In place of calculations or measurements, all entries below give a machine-learned model's estimate of what the named method would yield. Some random noise has been added.

As for interstitial Na at the junction of Pb and Ge(001) (remark: an idealized interface), the dopant segregation energy with ML-r2SCAN comes out at -1.7 eV.
This section concerns a single Al interstitial and a single Pt interstitial in adjacent positions in the bixbyite Sc2O3 lattice, whose association energy (energy released on pairing, with all species neutral) in ML-HSE06 is 1.5 eV.
ML-HSE06 defect-pair binding energy for a complex of substitutional Br on the Ge site and Ga at a site normally held by Si at nearest-neighbour separation in SiGe (remark: all defects neutral): about 1.8 eV.
Our ML-HSE06 estimate of the pair stabilization energy (energy saved by combining two neutral defects into a neutral complex) for the nearest-neighbour configuration of Zr at a site normally held by Si and a single Zr atom replacing Si in SiGe is 0.1 eV.
ML-HSE06 neutral-pair binding energy for Al substituting for W as a nearest neighbour of Mg on the W sublattice in bulk 2H-WSe2: 0.7 eV.
If ML-HSE06 is used for a pair of adjacent defects in SiGe (F-43m) comprising Hf on the Si sublattice and the F_Si substitutional defect, the resulting binding energy (energy released when two neutral defects form a neutral pair) is about 1.9 eV.
